Estimates for ideal, clean interfaces

At the surrogate r2SCAN+rVV10 level, cubic LaRh2(110) deposited on tetragonal YSi2(001) shows a work of separation (WoS) of 3.8 J/m^2. At the surrogate r2SCAN+rVV10 level, cubic RuAl(100) deposited on γ-Ni(111) shows a work of separation (WoS) of 4.8 J/m^2.